Task: estimate the ML-r²SCAN result for KCr4Hf8 (P-3m1, #164) (remark: without LO-TO splitting).
Answer: highest zone-center phonon 244 cm⁻¹

Task: estimate the ML-r2SCAN+rVV10 result for Ba2SrB2Se6 (C2/m, #12) (remark: without LO-TO splitting).
Answer: highest zone-center phonon 721 cm⁻¹